Crystal, Symmetry, Method, Shear elastic modulus [GPa]
CaB2MoO6, P1, ML-r2SCAN+U, 54
SmB2O4(OH), I-4, ML-r2SCAN, 81